Machine-learning estimates, not calculations

Al_i diffusion in Si in Fd-3m (diamond-cubic, charge state +3) was studied in ML-predicted r2SCAN, where its migration barrier equals 1.02 eV.